Surrogate-model predictions

At the ML-predicted r2SCAN+rVV10 level, orthorhombic Ge$_2$ON$_2$(100) with a hexagonal NiSb(10$\bar{1}$0) overlayer (remark: this method failed a lab check: work of separation) shows an interface separation energy of 1.7 J m⁻².
According to ML-predicted r2SCAN+rVV10, Im-3m Li(110) on Fm-3m YH2(111) has an interface separation energy of 0.9 J m⁻².
At the ML-predicted r2SCAN+rVV10 level, P63/mmc Ti3Al(0001) on Pbam Ca2SnO4(010) (remark: this method failed a lab check: work of separation) shows an interface separation energy of 4.21 J m⁻².
At the ML-predicted r2SCAN+rVV10 level, the Ru(0001)–YSi(010) interface (remark: this method has passed no lab check, and failed one on pairs that react) shows a work of interfacial separation per unit area of 3.01 J m⁻².
At the ML-predicted r2SCAN+rVV10 level, cubic CaO(100) with a hexagonal Pr(0001) overlayer (remark: this method failed a lab check: work of separation) shows an interface separation energy of 0.88 J m⁻².
According to ML-predicted r2SCAN+rVV10, P3121 IrGe4(10-11) on F-43m AgI(100) (remark: this method failed a lab check: work of separation) has an interface separation energy of 0.56 J m⁻².
According to ML-predicted r2SCAN+rVV10, orthorhombic CaH$_2$(001) with a 6H SiC(0001)B overlayer has an interface separation energy of 1.99 J m⁻².
At the ML-predicted r2SCAN+rVV10 level, rhombohedral RbErS$_2$(10$\bar{1}$4) with a TaN(11$\bar{2}$0) (P$\bar{6}$2m) overlayer (remark: this method failed a lab check: work of separation) shows an interface separation energy of 0.66 J m⁻².
At the ML-predicted r2SCAN+rVV10 level, the Co(0001)–Y$_2$Si$_2$O$_7$(111) interface (remark: this method failed a lab check: a work of adhesion's change between two substrates) shows a work of interfacial separation per unit area of 0.89 J m⁻².
According to ML-predicted r2SCAN+rVV10, orthorhombic CaTi$_2$O$_4$(021) with a bcc Mo(100) overlayer has an interface separation energy of 3.83 J m⁻².
At the ML-predicted r2SCAN+rVV10 level, half-Heusler HoAuSn(110) with a monoclinic Cu$_2$SnS$_3$(010) overlayer shows an interface separation energy of 1.7 J m⁻².
At the ML-predicted r2SCAN+rVV10 level, cubic InP(100) with a fcc Cu(100) overlayer (remark: this method failed a lab check: work of separation) shows an interface separation energy of 2.58 J m⁻².
At the ML-predicted r2SCAN+rVV10 level, cubic Xe(100) with a monoclinic HgCdO$_2$(010) overlayer shows an interface separation energy of 0.2 J m⁻².
At the ML-predicted r2SCAN+rVV10 level, tetragonal HfO$_2$(001) with an orthorhombic GdAlO$_3$(001) overlayer shows an interface separation energy of 1.79 J m⁻².
At the ML-predicted r2SCAN+rVV10 level, Pm-3m CoAl(110) on Pm-3m ThRh3(100) shows an interface separation energy of 4.52 J m⁻².
At the ML-predicted r2SCAN+rVV10 level, TiSi$_2$(111) (Fddd) with an orthorhombic Ti$_6$Ge$_5$(011) overlayer shows an interface separation energy of 3.07 J m⁻².